Estimated by a model fitted to DFT

[ML-r2SCAN+rVV10] tetragonal TiAl (001) with a cubic Rh (111) overlayer: work of separation = 6.3 J/m²
[ML-r2SCAN+rVV10] cubic SiC₂N₄ (100) with a tetragonal PbBrF (001) overlayer: work of separation = 0.4 J/m²
[ML-r2SCAN+rVV10] cubic ScPt₃ (110) with a cubic YbPd (110) overlayer: work of separation = 3.6 J/m²
[ML-r2SCAN+rVV10] orthorhombic ZrSi₂ (021) with a cubic Al (100) overlayer: work of separation = 2 J/m²
[ML-r2SCAN+rVV10] cubic V₃Si (100) with a hexagonal VB₂ (101̄2) overlayer: work of separation = 4.5 J/m²
[ML-r2SCAN+rVV10] tetragonal MoO₂ (100) with a tetragonal NbP (001) overlayer: work of separation = 3 J/m²
[ML-r2SCAN+rVV10] tetragonal NbAs (103) with a cubic Co₂FeAl (111) overlayer: work of separation = 3.2 J/m²
[ML-r2SCAN+rVV10] orthorhombic BeSiN₂ (100) with a hexagonal NbB₂ (101̄1) overlayer (remark: this method failed a lab check: work of separation): work of separation = 2.2 J/m²
[ML-r2SCAN+rVV10] hexagonal ScB₂ (112̄0) with a trigonal Ti₂O (101̄0) overlayer: work of separation = 4.1 J/m²
[ML-r2SCAN+rVV10] cubic NdPt₂ (110) with a cubic Ir (111) overlayer: work of separation = 3.8 J/m²
[ML-r2SCAN+rVV10] tetragonal Cu₂ZnSnSe₄ (100) with a tetragonal Mg₂NF (001) overlayer: work of separation = 0.4 J/m²
[ML-r2SCAN+rVV10] cubic ZnTe (111)A with a hexagonal SrCuAs (112̄0) overlayer: work of separation = 0.8 J/m²
[ML-r2SCAN+rVV10] tetragonal BaHCl (001) with a hexagonal Nb₃S₄ (101̄0) overlayer (remark: this method failed a lab check: work of separation): work of separation = 0.6 J/m²
[ML-r2SCAN+rVV10] hexagonal Pt₂B (101̄0) with a tetragonal Y₂BiO₂ (001) overlayer: work of separation = 3.4 J/m²
[ML-r2SCAN+rVV10] orthorhombic ScAlN₂ (010) [wurtzite (10-10)] with a cubic LiTl (111) overlayer (remark: this method failed a lab check: work of separation): work of separation = 1.6 J/m²
[ML-r2SCAN+rVV10] cubic C (110) with a cubic ThRh₃ (110) overlayer (remark: this method failed a lab check: work of separation): work of separation = 4.7 J/m²